Values estimated by a neural network for materials that may not exist (not simulated directly):

At the ML-r2SCAN+rVV10 level, SrLa2Se4 (Fd-3m) shows an estimated bandgap energy of 2.7 eV.
According to ML-HSE06 + SOC, the Zn0.875Cd0.0625Mg0.0625Se/Zn0.875Mg0.125S0.375Se0.5Te0.125 heterojunction grown on GaAs(001) (remark: this method failed a lab check) has a CBO (Zn0.875Mg0.125S0.375Se0.5Te0.125 relative to Zn0.875Cd0.0625Mg0.0625Se) of 0.1 eV.
At the ML-r2SCAN+rVV10 with HSE06 band edges level, Co replacing Na in NaVTcS3 (P-1) (remark: further charges may be stable) shows an E(0/1+) - E_VBM of 0.6 eV.
According to ML-r2SCAN with HSE06 band edges, Si replacing Ti in magnesium titanium trioxide (MgTiO3) (R3c) (growth conditions giving the lowest defect formation energy) (remark: further charges may be stable) has a formation energy for EF in the middle of the band gap of 1.1 eV.
According to ML-DFT-r2SCAN, Ti2Pt9Cu (P4/mmm) has a plasma frequency of 4.1 eV.
At the ML-DFT-r2SCAN level, CrThAsO6(11-20) (P-31c) shows an ionization energy of 5.4 eV.
At the ML-DFT-r2SCAN level, L21 AgAuZn2 shows a compression modulus of 123 GPa.
At the ML-r2SCAN+rVV10 level, As42Sc15P21Te22 glass (remark: a learned potential made the glass) shows a ρ of 4.6 g cm⁻³.
According to ML-r2SCAN+rVV10 with HSE06 band edges, the ZrO2(101) (tetragonal zirconia structure)–Sb(0001) interface has an n-SBH of 1.9 eV.
At the ML-r2SCAN+rVV10 level, two-layer AlNH3F3 (remark: this method failed a lab check) shows a separation work of 0.58 J/m2.
At the ML-DFT-r2SCAN level, Eu15Sc2Cd3Cu4(101) (I4/mcm) shows a surface energy of 0.7 J/m2.
At the ML-r2SCAN with HSE06 band edges level, CuSe2 on 3C-SiC(001) (remark: this method failed a lab check) shows an n-SBH of 0.1 eV.
At the ML-r2SCAN+rVV10 with HSE06 band edges level, R-3m PtTe(0001) on P63/mmc MoS2(0001) (remark: this method failed a lab check) shows an n-SBH of 0.6 eV.
According to ML-r2SCAN+rVV10 with HSE06 band edges, Fm-3m YSe(100) on Pnma Ca2Ge(011) (remark: this method failed a lab check) has an n-SBH of 0.5 eV.
At the ML-DFT-HSE06 level, B on Ge's site in Ba2GeSb4S10 (P42/mbc) (remark: further charges may be stable) shows an E(1−/0) - E_VBM of 0.2 eV.
According to ML-r2SCAN+rVV10, Al0.46B0.4Ca0.14O0.518N0.608 glass (remark: a learned potential made the glass) has an elastic modulus (E) of 127 GPa.